Within ML-DFT (r2SCAN), the (101) surface plane of tetragonal Nb2La3N6 (I4/mmm, #139) is found to have a WF of 2.49 eV. tetragonal BeSiN2 (I-42d, #122) (at 300 K) was studied in ML-DFT (r2SCAN), where its isotopically pure lattice thermal conductivity equals 182 W m⁻¹ K⁻¹. the a-SiO2/a-HfO2 interface with Dy–Eu oxide interlayer (cation ratio 50:50) was studied in ML-DFT (r2SCAN) (remark: a learned potential made the glass; this method failed a lab check; the HfO2 is largely crystalline), where its threshold-voltage change (ΔV_TH) equals -0.412 V. hexagonal Sn2Al3ScO2 (P6_3/mmc, #194) was studied in ML-hybrid DFT (HSE06), where its estimated E_gap equals 0.00 eV. Within ML-DFT (r2SCAN), the (Si_Fe + Fe_Si) defect complex in orthorhombic Fe5GaSiSb (Amm2, #38) (charge: 0) is found to have an energy cost of swapping two nearby atoms of 1.16 eV. A neutral O vacancy in ZrSe2O8 (P-3m1) (O-rich) was studied in ML-r2SCAN+rVV10, where its defect formation enthalpy ΔH_f equals 1.30 eV. Oxygen vacancy (v(O)) diffusion in monoclinic Cu2Zn2SrO4 (Cc, #9) (path: the easiest) was studied in ML-r2SCAN on a learned potential's paths, where its barrier height for migration equals 0.77 eV. Within ML-DFT (r2SCAN), monoclinic AlAg11Ca (C2/m, #12) is found to have a shear modulus of 24.1 GPa. Within ML-DFT (r2SCAN), monoclinic Zn6CuPd2 (C2/m, #12) is found to have a B_0 of 134 GPa. Within ML-r2SCAN+rVV10, monolayer PtS2 on Zr(0001) is found to have a work per unit area to rigidly separate the interface of 5.17 J m-2. monoclinic Ac2CeK3Se6 (C2/m, #12) was studied in ML-hybrid DFT (HSE06), where its ion-clamped dielectric constant equals 4.24. a Tc3Be gate electrode on a-HfO2 was studied in ML-DFT (r2SCAN) (remark: a learned potential made the glass; this method failed a lab check), where its effective work function equals 4.05 eV. Within ML-r2SCAN+rVV10, the (100) surface plane of orthorhombic InZnCsAs2 (Pnma, #62) is found to have an ionization energy of 2.86 eV. Within ML-r2SCAN+rVV10, the (110) surface plane of tetragonal CuPd6Mn2 (P4_2/mnm, #136) is found to have a surface energy γ of 1.98 J m-2. triclinic CuCa2SrF8 (P-1, #2) was studied in ML-DFT (r2SCAN), where its B_0 equals 69 GPa. A nitrogen dopant on an antimony site in triclinic RbSbS2 (P-1, #2) was studied in ML-r2SCAN+rVV10 with HSE06 band edges (remark: further charges may be stable), where its acceptor ionization energy (0/-1) equals 1.58 eV.